Ca2N0.99Li0.01; ML-estimated bulk modulus; 54 GPa
IIRC the ML-estimated polycrystalline bulk modulus of SrMn2Sn2 is around 59 GPa.
pretty sure the ML-estimated bulk modulus of K4Sc2S11 is 17.4 GPa
In contrast, Rb3Mg2Ni3Pt2F21 has an ML-estimated bulk modulus B of 52 gigapascals.
Slide 4: Bi0.63Sb1.37Te3 at a glance
ML-estimated polycrystalline bulk modulus: 36 GPa
Moreover, SnPt3S4 has an ML-estimated bulk modulus of 106 gigapascals.
# room-temperature ML-estimated modulus of compression for Mg1.05Mn1.95
value = '101 GPa'
The ML-estimated bulk modulus of I4/mmm NaZr2As2 at room temperature is 85 GPa.